Approximate values from a learned model for materials that may not exist:

[ML-r²SCAN on a learned potential's paths] barium iron protactinium oxide (Ba4FePaO8) (space group Cmmm), migration of the oxygen vacancy, ion charge: -2, path: the easiest: migration barrier = 0.73 eV
[ML-r²SCAN on a learned potential's paths] scandium aluminum oxide (Sc3Al5O12) (space group R-3), migration of the oxygen vacancy, ion charge: 2, path: the easiest: migration barrier = 0.97 eV
[ML-r²SCAN+rVV10 on a learned potential's paths] chromium sulfide (CrS2) (space group P63/mmc), migration of the sulfur vacancy, ion charge: -2, path: the easiest: migration barrier = 1.28 eV
[ML-r²SCAN on a learned potential's paths] cadmium magnesium selenide (CdMg7Se8) (space group F-43m), selenium interstitial migration, path: the easiest: migration barrier = 0.44 eV
[ML-r²SCAN on a learned potential's paths] strontium iridium oxide (Sr2Ir3O9) (space group I23), migration of the oxygen vacancy, path: the easiest: migration barrier = 1.15 eV
[ML-r²SCAN on a learned potential's paths] Ca-Ga-Al compound CaGa2Al4 (space group P42/mnm), migration of the aluminum vacancy, path: the easiest: migration barrier = 0.63 eV
[ML-r²SCAN on a learned potential's paths] Mg-Pt compound Mg3Pt (space group P63/mmc), migration of the platinum vacancy, path: the easiest: migration barrier = 1.97 eV
[ML-r²SCAN on a learned potential's paths] copper mercury tungsten oxide (Cu4Hg8W3O15) (space group P-1), copper interstitial migration, ion charge: 2, path: the easiest: migration barrier = 0.41 eV
[ML-r²SCAN+rVV10 on a learned potential's paths] Cd3 Ge1 S9 Si2 (space group I-42m), migration of the sulfur vacancy, ion charge: -2, path: the easiest: migration barrier = 1.07 eV
[ML-HSE06 on a learned potential's paths] Sr3CrTi2O9 (space group C2/m), Cr migration by the vacancy mechanism, charge: 1, path: the easiest: migration barrier = 2.72 eV
[ML-r²SCAN+U on a learned potential's paths] strontium titanium oxide (Sr2Ti13O22) (space group C2), migration of the titanium vacancy, ion charge: 2, path: the easiest: migration barrier = 1.91 eV
[ML-HSE06 on a learned potential's paths] NaNd(CO3)2 (space group Pmc21), Na migration by the vacancy mechanism, charge: 1, path: the easiest: migration barrier = 0.63 eV
[ML-r²SCAN on a learned potential's paths] cadmium beryllium selenide (CdBe7Se8) (space group F-43m), beryllium interstitial migration, ion charge: 2, path: the easiest: migration barrier = 0.75 eV
[ML-r²SCAN on a learned potential's paths] Cu3 O1 Se3 Ta1 (space group R3m), migration of the copper vacancy, ion charge: 1, path: the easiest: migration barrier = 0.74 eV
[ML-r²SCAN+rVV10 on a learned potential's paths] rubidium erbium sulfide (RbErS2) (space group P63/mmc), migration of the sulfur vacancy, ion charge: -2, path: the easiest: migration barrier = 1.38 eV
[ML-r²SCAN on a learned potential's paths] hafnium germanide (HfGe2) (space group Fddd), germanium interstitial migration, path: the easiest: migration barrier = 0.03 eV
[ML-r²SCAN on a learned potential's paths] Ca4GeSi7 (space group I212121), Si migration by the vacancy mechanism, path: the easiest: migration barrier = 0.72 eV
[ML-r²SCAN on a learned potential's paths] lutetium magnesium oxide (Lu2Mg3O6) (space group C2/c), magnesium interstitial migration, ion charge: 2, path: the easiest: migration barrier = 1.36 eV
[ML-HSE06 on a learned potential's paths] YSb3Te6 (space group R3m), Y migration by the vacancy mechanism, charge: 1, path: the easiest: migration barrier = 1.67 eV
[ML-r²SCAN on a learned potential's paths] Nb-Co compound Nb3Co (space group Pm-3n), migration of the niobium vacancy, path: the easiest: migration barrier = 0.57 eV
[ML-r²SCAN on a learned potential's paths] hafnium sodium nitride (HfNa7N8) (space group Fm-3m), migration of the nitrogen vacancy, path: the easiest: migration barrier = 1.57 eV
[ML-HSE06 on a learned potential's paths] Co3MnSe4 (space group P-43m), Mn migration by the vacancy mechanism, charge: 2, path: the easiest: migration barrier = 1.25 eV
[ML-r²SCAN on a learned potential's paths] C3 N4 Zr1 (space group Pm-3m), migration of the nitrogen vacancy, path: the easiest: migration barrier = 0.99 eV
[ML-HSE06 on a learned potential's paths] Ag1 Au3 C5 Na3 S1 (space group P-1), migration of the silver vacancy, ion charge: 1, path: the easiest: migration barrier = 0.65 eV